Estimates for ideal, clean interfaces

We ran ML-r2SCAN+rVV10 on Ir (110)/Rh (100) and found that its work of separation is 5.19 J/m².
When LiCl (100)/SrMoO<sub>4</sub> (001) is calculated with ML-r2SCAN+rVV10, the work of separation is 0.37 J/m².